| Compound | Space group | System | Method | Remark | Result |
|---|---|---|---|---|---|
| rhombohedral Be4Os4BN | R-3m, no. 166 | - | ML-r²SCAN | - | formation energy -0.2 eV/atom |
| tetragonal BaS2(110) surface | I4/mmm, no. 139 | - | ML-r²SCAN | - | ionization potential 4.2 eV |
| tetragonal F2Cu2Sn(221) surface | P4/mbm, no. 127 | - | ML-r²SCAN | - | work function 4.4 eV |
| Ag2GaAlO4 | P-3m1 | Zr on Al's site | ML-r²SCAN with HSE06 band edges | further charges may be stable | transition level above valence band (+1/0) 2.4 eV |
| Co host with Cl solute at T = 850 K | - | - | ML-r²SCAN | - | free energy of segregation to grain boundaries -1.2 eV |
| a-Te-Ge-Sn (33 at.% Ge and 15 at.% Sn, balance Te) | - | - | ML-r²SCAN+rVV10 | a learned potential made the glass | Young's modulus 28 GPa |
| monoclinic Ag7NbTe6 | Pc, no. 7 | Sr at the Ag position | ML-HSE | further charges may be stable | transition level above valence band (+1/0) 0.8 eV |
| orthorhombic YAg3PdO4 | Pnma, no. 62 | - | ML-HSE | - | electronic permittivity 5.9 |
| tetragonal V5Mo4Al | P4/mmm, no. 123 | - | ML-r²SCAN | - | bulk modulus 205 GPa |
| amorphous Fe50Ni31B19 | - | - | ML-r²SCAN | a learned potential made the glass | formation energy 0.0 eV/atom |
| Ag(001) on Li3PO4(110) (lithiophosphate structure) | - | - | ML-r²SCAN+rVV10 with HSE06 band edges | - | electron barrier 4.6 eV |
| a-Ta-Mg-In-O (cation ratio Ta:Mg:In = 47:44:9) | - | - | ML-r²SCAN | a learned potential made the glass | static dielectric constant 16 |